| Crystal | Method | Remark | Work of separation [J/m^2] |
|---|---|---|---|
| bilayer of TaS2Cl2 | ML-r2SCAN+rVV10 | this method failed a lab check | 0.228 |
| bilayer of Ti2AsSe2 | ML-r2SCAN+rVV10 | this method failed a lab check | 0.373 |
| bilayer of Ag2MoS4 | ML-r2SCAN+rVV10 | this method failed a lab check | 0.244 |
| bilayer of NbRhSe4 | ML-r2SCAN+rVV10 | this method failed a lab check | 0.354 |
| bilayer of CuSe2Cl | ML-r2SCAN+rVV10 | this method failed a lab check | 0.284 |
| bilayer of SbTe4Cl | ML-r2SCAN+rVV10 | this method failed a lab check | 0.307 |
| bilayer NbCoTe4 | ML-r2SCAN+rVV10 | this method failed a lab check | 0.365 |
| bilayer of Au4Mn2PdSe12 | ML-r2SCAN+rVV10 | this method failed a lab check | 0.378 |
| bilayer of Ta2NiTe6 | ML-r2SCAN+rVV10 | this method failed a lab check | 0.350 |
| bilayer SnCr2S4 | ML-r2SCAN+rVV10 | this method failed a lab check | 0.401 |
| bilayer of AcAgP2Se6 | ML-r2SCAN+rVV10 | this method failed a lab check | 0.264 |
| bilayer of Ta3SeI7 | ML-r2SCAN+rVV10 | this method failed a lab check | 0.264 |
| bilayer of SrSTe3 | ML-r2SCAN+rVV10 | this method failed a lab check | 0.363 |
| bilayer CrSBr | ML-r2SCAN+rVV10 | this method failed a lab check | 0.239 |
| bilayer TaFeTe4 | ML-r2SCAN+rVV10 | this method failed a lab check | 0.360 |
| bilayer of V2InTe4 | ML-r2SCAN+rVV10 | this method failed a lab check | 0.339 |
| bilayer HfTiTe4 | ML-r2SCAN+rVV10 | this method failed a lab check | 0.338 |
| bilayer In2Te5 (group 15) | ML-r2SCAN+rVV10 | this method failed a lab check | 0.283 |
| bilayer AgInGa2Te6 | ML-r2SCAN+rVV10 | this method failed a lab check | 0.301 |
| bilayer of As2SO6 | ML-r2SCAN+rVV10 | this method failed a lab check | 0.315 |
| bilayer of AlGeTe3 | ML-r2SCAN+rVV10 | this method failed a lab check | 0.249 |
| bilayer PdSSe | ML-r2SCAN+rVV10 | this method failed a lab check | 0.408 |
| bilayer TlBr3 | ML-r2SCAN+rVV10 | this method failed a lab check | 0.208 |
| bilayer AuTe2Br | ML-r2SCAN+rVV10 | this method failed a lab check | 0.319 |